Estimates for ideal, clean interfaces

{"compound": "NiAl (110) deposited on MoSi2 (110)", "method": "estimated r2SCAN+rVV10", "remark": "this method has passed no lab check, and failed one on pairs that react", "work of separation [J/m^2]": 3.36}
{"compound": "R-3m LiPb (11-20) on Im-3m Mo (111)", "method": "estimated r2SCAN+rVV10", "work of separation [J/m^2]": 2.23}